Machine-learning estimates, not calculations

Formula  Method  Remark  Work of separation [J/m²]
film of GaF$_{3}$(01-12) on KI(100)  surrogate r2SCAN+rVV10  -  0.42
Pm-3m HoHg(100) on P-43m Cu3TaTe4(100)  surrogate r2SCAN+rVV10  this method failed a lab check: work of separation  1.98